Estimated by a model fitted to DFT

AlN, pair made of Zr replacing Al and an interstitial vanadium atom | ML-predicted HSE06 hybrid DFT | pairing energy for neutral defects (energy cost of separating the pair) 1.43 eV
A-type La2O3, silicon atom occupying a lanthanum site beside beryllium replacing a lanthanum atom | ML-predicted HSE06 | binding energy for E_F pinned at mid-gap 0.54 eV
2H-MoS2, Nb occupying one Mo site immediately neighbouring a single Ta atom replacing Mo | surrogate HSE06 | energy released by the reaction Nb_Mo(-1) + Ta_Mo(-1) + h⁺ → Nb_Mo–Ta_Mo(-1) -0.22 eV
o-HfO2 in Pca21, Ti_Hf-H_i pair | ML-estimated HSE06 | energy released by the reaction Ti_Hf(-2) + H_i(-1) → Ti_Hf–H_i(-3) -0.02 eV